ML-DFT (r2SCAN) predicts that the AlGaN<sub>2</sub>(0001)–ScGa<sub>3</sub> interface has an interface energy of 0.52 J/m². ML-DFT (r2SCAN) gives the SiGe(001)–ScAu interface an interface energy of 0.27 J/m². ML-DFT (r2SCAN) gives PtAl2 on CdZnTe2(001) an interface energy of 0.87 J/m². ML-DFT (r2SCAN) predicts that the SiGe(001)–erbium bismuthide interface has an interface energy of 0.67 J/m². ML-DFT (r2SCAN) gives the silicon(001)–V<sub>3</sub>Ir interface an interface energy of 0.93 J/m². ML-DFT (r2SCAN) gives V on GaN(000-1) an interface energy of -0.64 J/m². ML-DFT (r2SCAN) gives the Ga<sub>2</sub>AsP(110)–Ti<sub>2</sub>Pd interface an interface energy of 0.14 J/m². ML-DFT (r2SCAN) gives the SiGe(001)–Nb<sub>3</sub>Os interface an interface energy of 0.54 J/m².